Machine-learning estimates, not calculations

1. hexagonal GaN, phosphorus substituting for nitrogen next to a nickel interstitial: estimated HSE06 Fermi-level-dependent binding energy at the valence band's top 0.18 eV
2. rutile GeO2, N_O-S_O complex: ML-predicted HSE06 binding energy evaluated at the conduction band's bottom 0.09 eV
3. alpha-quartz SiO2 [P3221], K atom at an interstitial site next to interstitial Li: estimated HSE06 stabilization energy of the pair in K_i(-1) + Li_i(+1) → K_i–Li_i(0) 2.09 eV
4. θ-Al2O3, P(i) [+1]: surrogate r2SCAN migration energy 0.57 eV
5. rhombohedral LaAlO3, Sn_Al-Zr_La pair: surrogate HSE06 (remark: shallow levels aren't counted) transition level for +2/+1 relative to the VBM 4.6 eV
6. hafnon (HfSiO4), Sn substituting for Hf next to interstitial N: ML-estimated HSE06 (remark: shallow levels aren't counted) -2/-3 level, VBM-referenced 5.92 eV
7. Si2N2O [Cmc21], C_N + V_N complex carrying total charge 0, orthorhombic: ML-predicted HSE06 migration barrier 4.73 eV
8. Hf0.5Zr0.5O2 in hafnia's polar orthorhombic form, with Hf and Zr in alternate (001) planes, complex of one N atom in place of a host O atom and S at a site normally held by O at nearest-neighbour separation: ML-estimated HSE06 binding energy, neutral complex from neutral partners 0.42 eV
9. zinc-blende InP, Ga_In substitutional defect in the first coordination shell of substitutional Ag on the In site: surrogate HSE06 binding energy of the -1 complex 0.06 eV
10. polar orthorhombic HfO2 [Pca21, orthorhombic], pair made of a vanadium interstitial defect and a vacancy on the oxygen sublattice: ML-hybrid DFT (HSE06) (remark: shallow levels aren't counted) transition level below conduction band (0/-1) 1.33 eV
11. β-Ga2O3 [C2/m], Sc on the Ga sublattice paired with substitutional Cl on the O site at nearest-neighbour distance: ML-estimated HSE06 charge-neutral pair binding energy -0.13 eV
12. ZnS [F-43m], Be migration by the interstitial mechanism, zinc-blende, charge 0: surrogate HSE06 diffusion barrier 0.94 eV
13. diamond, C at an interstitial site immediately neighbouring an extra Co atom between lattice sites: ML-HSE06 stabilization energy of the pair in C_i(0) + Co_i(+1) → C_i–Co_i(+1) 2.25 eV
14. β-Si3N4, 0 state of mobile interstitial Hf: ML-estimated r2SCAN long-range migration barrier 0.67 eV
15. cubic BN, Sb_B-C_i complex: ML-estimated HSE06 fixed-charge binding energy for Sb_B(0) + C_i(-2) → Sb_B–C_i(-2) 2.35 eV
16. zinc-blende GaAs, Sn on Ga's site next to interstitial Cu: ML-HSE06 complex binding energy, Sn_Ga(+1) + Cu_i(+1) → Sn_Ga–Cu_i(+2) -0.27 eV
17. Ge-I, O occupying one Ge site and P on the Ge sublattice side by side: surrogate HSE06 (remark: shallow levels aren't counted) ε(0/-1) above the valence band maximum 0.52 eV
18. 4H-SiC, Si monovacancy directly beside an extra Li atom between lattice sites: surrogate HSE06 binding energy (positive if they attract) (between neutral defects) 4.27 eV
19. monoclinic ZrO2, Mn_Zr substitutional defect directly beside Ge on the Zr sublattice: ML-estimated HSE06 (remark: shallow levels aren't counted) thermodynamic charge transition level (0/-1) from the valence band 1.96 eV
20. zinc-blende ZnTe, Fe_Zn-Y_Zn pair: estimated HSE06 defect-pair binding energy for Fe_Zn(0) + Y_Zn(+1) → Fe_Zn–Y_Zn(+1) 0.16 eV
21. litharge-type SnO, diffusing Hf interstitials, q = +4: surrogate r2SCAN long-range migration barrier 1.26 eV
22. diamond cubic Si [Fd-3m], Ge_Si-V_Si pair: ML-predicted HSE06 (remark: shallow levels aren't counted) ε(-1/-2) measured down from the conduction band edge 0.1 eV
23. wurtzite ZnO, vacancy-mediated Te_O (V_O partner), q = 0: surrogate HSE06 migration barrier 2.99 eV
24. SnO2, Cu(Sn) diffusing via V(Sn), q = -6, rutile: surrogate r2SCAN diffusion barrier 1.9 eV
25. 2H-MoS2 [P63/mmc], one Zn atom in place of a host Mo atom with a single Ta atom replacing Mo as its nearest neighbour: ML-HSE06 binding energy of the pair in charge state 0 0.33 eV
26. cubic Y2O3 [Ia-3], complex of an Al_Y substitution and a Li_i interstitial: surrogate HSE06 binding energy with pair and constituents neutral 0.87 eV
27. crystalline InGaZnO4, with Ga and Zn ordered in rows, Ag on Ga's site next to interstitial F: ML-estimated HSE06 (remark: shallow levels aren't counted) thermodynamic -2/-3 level above the valence band 2.11 eV
28. A-type La2O3, C_La-N_i pair: estimated HSE06 (remark: shallow levels aren't counted) location of ε(+3/+2) above the valence band edge 2.03 eV
29. wurtzite AlN [P63mc], As atom occupying a N site next to Si in place of one N atom: ML-HSE06 fixed-charge binding energy for As_N(0) + Si_N(-1) → As_N–Si_N(-1) 0.2 eV
30. GaP, Si on interstitial sites with charge 0, zinc-blende: surrogate HSE06 migration barrier 0.82 eV